# Estimates from a network trained on simulations

## orthorhombic Sr₄InN (Cmcm, No. 63)
ML-r2SCAN, quasi-harmonic to first order results
mean linear thermal expansion at 300 K by r2SCAN: 16 10⁻⁶/K

## L21 FeNi₂Sn
ML-DFT-r2SCAN results
predicted band gap: 0.0 eV

## orthorhombic CrTeO₄ (Pbcn, No. 60), 300 K
ML-r2SCAN+U results
isotopically pure lattice thermal conductivity: 13 W/(m K)

## rhombohedral Sr₄SnIr₂PtO₁₂ (R3, No. 146)
ML-DFT-HSE06 results
predicted band gap: 1.0 eV

## Cu2ZnGeS4 (I-42m), Ni on Cu's site
an ML model of the study of a defect (r2SCAN, against HSE06's band edges) results
remark: further charges may be stable
defect's formation energy in mid-gap, under the growth that favours it: 0.7 eV

## TlSc(BO3)2 (R-3), Sc migration by the vacancy mechanism, charge: 2, path: the easiest
ML-r2SCAN on a learned potential's paths results
migration barrier: 2.6 eV

## cubic Cs₄P₆Bi₅As₆ (F23, No. 196)
ML-DFT-HSE06 results
energy of formation: -0.2 eV/atom

## Sc2HfTiAs4 (P2/m)
ML-DFT-r2SCAN results
shear modulus: 68 GPa

## Pt(111) coating on zinc blende-structured BN(110)
ML-r2SCAN+rVV10 with HSE06 band edges results
electron barrier: 3.3 eV

## tetragonal Lu₄Sc₂Mn₆O₂₁ (P4mm, No. 99)
ML-DFT-HSE06 results
electronic permittivity: 6.1

## AgMg deposited on a-Al₂O₃
ML-DFT-r2SCAN results
remark: a learned potential made the glass; this method failed a lab check
effective work function: 3.5 eV

## cubic V₆MnGa (Pm3̄, No. 200)
ML-r2SCAN, quasi-harmonic to first order results
mean linear thermal expansion at 300 K by r2SCAN: 8 10⁻⁶/K